# Predictions of a model fitted to DFT for possibly hypothetical materials

Lu2NbO4(AsO4) [Pmma], neutral O vacancy, O-rich
functional: ML-r²SCAN
ΔEf: 2.37 eV